Surrogate-model predictions.

Q: What does ML-r2SCAN meta-GGA give for AlFe on amorphous SiO2 (remark: a learned potential made the glass; this method failed a lab check)?
A: The EWF is 3.9 eV.

Task: estimate the ML-r2SCAN meta-GGA result for the (010) surface plane of orthorhombic palladium gold mercury germanide (Pd5Au2Hg2Ge) (space group Cmmm).
Answer: work function 4.6 eV

Q: What does ML-r²SCAN+rVV10 give for Se0.74Ge0.22Te0.04 glass (remark: a learned potential made the glass)?
A: The E_form is -0.1 eV atom⁻¹.

Q: What does ML-r²SCAN with HSE06 band edges give for the hydrogen interstitial (H_i) in cubic silicon (space group Fd-3m) (remark: further charges may be stable)?
A: The (+/0) thermodynamic transition level above the valence band edge is 0.8 eV.